Surrogate-model predictions

[ML-predicted DFT-r2SCAN] ZnTe (space group F-43m), W migration by the vacancy mechanism, zinc-blende, on Zn's site, paired with a vacancy of Zn, charge -1: migration barrier = 1.73 eV